Machine-learning estimates for real and hypothetical materials (not first-principles results).

Compound	Space group	System	Theory	Remark	Result
Pt (001)–NiSi₂ (111) interface	-	-	ML-r2SCAN+rVV10	this method failed a lab check	separation work 4.41 J/m²
Mn6Ni5Ge	Cmmm	-	ML-r²SCAN	-	formation enthalpy -0.25 eV atom⁻¹
ScSn₂Bi₃	P3̄m1, trigonal	migration of the Bi interstitial, path: the easiest	ML-r2SCAN+rVV10 on a learned potential's paths	-	diffusion energy barrier 0.20 eV
Rb₈Bi₃Ta₅O₂₄	C2/m, monoclinic	-	ML-HSE	-	predicted VBM–CBM gap 2.50 eV